BaSn0.5Ge0.5O3/LaScO3 on LaScO3(001) | an ML model of a dielectric-dependent hybrid with spin–orbit coupling (remark: this method failed a lab check) | electron barrier from the first layer into the second 3.9 eV
Pb2WO5 [C2/m, no. 12] | ML-r²SCAN+U | electronic permittivity 4.2